Machine-learning estimates, not calculations

formula  system  functional  kinetic barrier to long-range diffusion [eV]
HfO2  Lu_i [+1], polar orthorhombic  ML-estimated r2SCAN  2.28